crystal  symmetry  method  ⟨ε2^inter⟩ (800–2500 nm)
AlGaSc4As2  P-6m2  ML-r2SCAN  21.9
Sr2Pd3Sn2  C2/m  ML-r2SCAN  27.1
LaPd2Pt  P4/mmm  ML-r2SCAN  0.9
HgMn6Te9As  R-3  ML-r2SCAN+rVV10  25.1
Cu2C  R-3m  ML-r2SCAN  14.0
InNi21B20  Pm-3m  ML-r2SCAN  33.8
Ga2Ca  Imma  ML-r2SCAN  26.0
F5Al4Ca  P4/mmm  ML-r2SCAN  5.9
La2PtSi3  P6/mmm  ML-r2SCAN  18.1
ZnRh6Ti5  Immm  ML-r2SCAN  33.5
Mn2Nb2ZnSb6Ru  P2/m  ML-r2SCAN  33.3
Ag2NiLa2  I4/mmm  ML-r2SCAN  32.2
La2CuIn  Fm-3m  ML-r2SCAN  34.4
In4CuIrSc2  Amm2  ML-r2SCAN  34.2
RuMg  Cmcm  ML-r2SCAN  20.3
Ga12Pt6Sr  R-3m  ML-r2SCAN  40.9
Zn5W2  P4/mbm  ML-r2SCAN  37.8
BaBe4Zn3Ni5Au  Pmmn  ML-r2SCAN  40.6
Ga2Cu4ScCa  R-3m  ML-r2SCAN  28.7
SiPd4Ge  Cmmm  ML-r2SCAN  26.7
Sn3Sc3La2  Pmmm  ML-r2SCAN  28.8
AuCu3IBr4Cl3  Amm2  ML-r2SCAN+rVV10  3.9
Ti6Sb2N  P-62m  ML-r2SCAN  39.7
Cu2Ir4B  Pbcn  ML-r2SCAN  69.9
BaW16C56P4  C2/m  ML-r2SCAN+U  8.5
Ni6Cu7Mg3O6  R3m  ML-r2SCAN  22.9
LaBa2As2  P-3m1  ML-r2SCAN+rVV10  3.2
Ag2AuAl2  Cmmm  ML-r2SCAN  31.2
Pd6RhTa2  C2/m  ML-r2SCAN  44.9
Zr6Pd6Y  Immm  ML-r2SCAN  47.8
Zn5Al6Ge  P2/m  ML-r2SCAN  57.2
Cu2CoTa6O21  Fd-3m  ML-r2SCAN  5.4